Machine-learning estimates, not calculations

[ML-r²SCAN+rVV10] Cu(111) (Fm-3m) on a Ba3SnO(111) (Pm-3m) substrate: interface separation energy = 1.9 J/m^2
[ML-r²SCAN+rVV10] CoPt(001) (P4/mmm) on a FeSi(100) (P2_13) substrate (remark: this method failed a lab check: work of separation): interface separation energy = 4.2 J/m^2
[ML-r²SCAN+rVV10] ScSb(100) (Fm-3m) on a Mo3Al2C(100) (P4_132) substrate: interface separation energy = 2.4 J/m^2
[ML-r²SCAN+rVV10] Mg(10-11) (P6_3/mmc) on a RuAl2(001) (Fddd) substrate (remark: this method failed a lab check: work of separation): interface separation energy = 2.1 J/m^2
[ML-r²SCAN+rVV10] RbI(100) (Fm-3m) on a ZnSnAs2(100) (I-42d) substrate: interface separation energy = 0.2 J/m^2
[ML-r²SCAN+rVV10] SrPd5(10-10) (P6/mmm) on a Pd7Se2(10-1) (P2_1/c) substrate: interface separation energy = 2.8 J/m^2
[ML-r²SCAN+rVV10] Ag(111) (Fm-3m) on a MnPd(001) (P4/mmm) substrate: interface separation energy = 2.5 J/m^2
[ML-r²SCAN+rVV10] Mo3Ge(111) (Pm-3n) on a BaNiF6(11-20) (R-3m) substrate (remark: this method failed a lab check: work of separation): interface separation energy = 3.2 J/m^2
[ML-r²SCAN+rVV10] La(111) (Fm-3m) on a PdCu3(111) (Pm-3m) substrate: interface separation energy = 2.9 J/m^2
[ML-r²SCAN+rVV10] Ti3AlN(111) (Pm-3m) on a TaO2(100) (P4_2/mnm) substrate: interface separation energy = 3.7 J/m^2
[ML-r²SCAN+rVV10] Fm-3m Cu(100) on P63/m Sr3GaN3(0001) (remark: this method failed a lab check: work of separation): interface separation energy = 1.5 J/m^2
[ML-r²SCAN+rVV10] Hf(0001) (P6_3/mmc) on a CaAg(010) (Cmcm) substrate: interface separation energy = 1.9 J/m^2